Estimates, from a fitted model

Columns: ML-estimated band gap [electronvolts]; ML-estimated melting point [kelvins]; ML-estimated thermal conductivity [W/(m K)]; ML-estimated Knoop hardness [GPa]; ML-estimated average atomic volume [Å³ per atom]
LaTe0.25S1.65 is 2.00, 1712, 0.99, 2.78, 25
Li0.96Zn0.04C1.95Ga0.05N3 is 3.75, 725, 6.9, 3.31, 11.9
KGaSe1.6S0.4 is 2.68, 1036, 1.24, 1.43, 27
GeH6B2S is 4.75, 450, 3.05, 1.53, 12.2
Na5SiSb3PbS10 is 2.00, 876, 0.61, 1.25, 24
Ba3Sb2Se7 is 1.42, 1151, 0.65, 1.44, 31
Fe2O2.82S0.18 is 1.41, 1485, 4.10, 6.4, 10.6
BaSm1.4Gd0.6CuO5 is 2.06, 2081, 1.83, 7.0, 14.2
CaNbCS2N2 is 2.60, 1219, 2.71, 3.49, 17.4
RbMn0.15Co0.85O2 is 1.22, 1292, 2.95, 4.21, 16.7
YFeAs0.9P0.1O is 0.28, 1824, 3.58, 5.5, 15.7
Ni2Nb11O30 is 2.81, 1745, 2.14, 9.2, 11.9
CsDyCdTe3 is 1.79, 1347, 0.67, 1.27, 37
CdSiSb2 is 0.99, 824, 4.68, 4.16, 29
CsAg2.55Tl0.45Se2 is 0.99, 992, 0.194, 0.77, 27
OsBiSe is 0.29, 1488, 4.56, 4.95, 21
RuS3 is 1.43, 1277, 11.8, 11.0, 16.3
Bi3IIn2S7 is 1.56, 1082, 0.68, 1.18, 25
SmSi4In2Ir4 is 0.36, 1894, 4.12, 9.3, 17.3
NdSeHO3 is 4.01, 1115, 1.60, 3.44, 14.2
BiSnBS4 is 1.73, 890, 1.05, 1.72, 23
Sr2Co2Se3O15 is 2.57, 1032, 2.18, 4.23, 13.3
SnH5CI2.7Br0.3N2 is 1.62, 533, 1.12, 1.06, 21
NaLaTiO4 is 4.05, 1799, 1.95, 5.6, 13.2
PRuO is 1.51, 1702, 17.8, 15.9, 12.0
Na9N0.18O3.82 is 2.82, 1170, 5.2, 2.17, 15.1
FeMn1.04Zn0.16Co0.7O4 is 1.59, 1621, 4.86, 8.7, 10.6
Cs2PrCuBr7 is 1.96, 848, 0.430, 1.01, 35
K0.01Cs0.99SmSe2 is 2.88, 1691, 1.46, 1.61, 33
PbSbO3 is 2.54, 1285, 2.29, 4.07, 15.3
Bi1.69Sb0.31YO4Cl is 2.29, 1386, 1.49, 3.20, 16.5
Na8GeSb4 is 0.70, 945, 1.05, 1.73, 30